Calculated results with some random noise added

At the approximate HSE06 level, a F_O substitution next to a Ti atom occupying a Ga site in β-Ga2O3 in C2/m shows a binding energy of the complex formed via F_O(+1) + Ti_Ga(0) → F_O–Ti_Ga(+1) of 0.3 eV.